Surrogate-model predictions

## film of TmTl(100) on MgAl2C2(10-11)
surrogate r2SCAN+rVV10 results
remark: this method failed a lab check: work of separation
ideal work of separation: 1.97 J/m²

## Fm-3m LiCl(100) on I4/mmm SrO2(001)
surrogate r2SCAN+rVV10 results
ideal work of separation: 0.68 J/m²

## Im-3m W(111) on P42/mnm MnO2(101)
surrogate r2SCAN+rVV10 results
remark: this method failed a lab check: work of separation
ideal work of separation: 3.8 J/m²

## film of CuAl(11-2) on FeNi3(110)
surrogate r2SCAN+rVV10 results
ideal work of separation: 4.1 J/m²

## Fm-3m Th(111) on P63/mmc Ru(10-10)
surrogate r2SCAN+rVV10 results
ideal work of separation: 4.63 J/m²

## film of monoclinic MoO2(100) on Cr(100)
surrogate r2SCAN+rVV10 results
ideal work of separation: 2.53 J/m²

## film of Ti3B4(001) on GaS(0001)
surrogate r2SCAN+rVV10 results
remark: this method failed a lab check: work of separation
ideal work of separation: 1.38 J/m²

## film of Mo(111) on Ca(111)
surrogate r2SCAN+rVV10 results
ideal work of separation: 2.35 J/m²